Estimates, from a fitted model

For each compound: ML-estimated formation enthalpy [eV/atom]; ML-estimated atomic volume [Å³]
Np2Ge3: -0.47 20.9
UNi2C4N6: -0.10 14.19
Th<sub>3</sub>Bi: -0.47 31.4
K<sub>2</sub>PoCl<sub>4</sub>: -1.53 31.2
Pu2BiClO5: -2.73 16.19
PuH<sub>2</sub> (plutonium dihydride): -0.61 12.56
Cs2NaPuBr7: -1.96 37.0
TiUO<sub>5</sub>: -3.23 14.18
Eu<sub>2</sub>Th: -0.03 40.9
USm<sub>2</sub>Li<sub>2</sub>Rb<sub>2</sub>O<sub>8</sub>: -3.00 15.38
Ga<sub>13</sub>Nb<sub>3</sub>Th<sub>2</sub>: -0.44 17.96
Cu<sub>9</sub>In<sub>12</sub>U<sub>9</sub>Xe: -0.20 21.6
NpI<sub>4</sub>: -1.12 39.9
CuPo: -0.01 24.5
AcI3: -1.88 40.7
C3Th: -0.24 13.98
U<sub>0.36</sub>Ti<sub>2.64</sub>O<sub>6</sub>: -3.33 11.12
Sn<sub>3</sub>U<sub>5</sub>: -0.29 26.3
NaTh: 0.12 32.3
NaNpRb<sub>2</sub>Cl<sub>6</sub>: -2.29 30.8